Estimates for ideal, clean interfaces

{"compound": "Pnma LaYO3(001) on P-62m NaO(10-10)", "method": "ML-r2SCAN+rVV10", "work of separation [J/m²]": 1.8}
{"compound": "Pnma NiSi(001) on Pm-3m TiIr3(110)", "method": "ML-r2SCAN+rVV10", "work of separation [J/m²]": 4.9}
{"compound": "P6_3/mmc Mg(10-10) on Fm-3m CaF2(110)", "method": "ML-r2SCAN+rVV10", "remark": "this method failed a lab check: work of separation", "work of separation [J/m²]": 0.6}
{"compound": "Pnnm NiSb2(101) on Fm-3m YP(100)", "method": "ML-r2SCAN+rVV10", "work of separation [J/m²]": 0.8}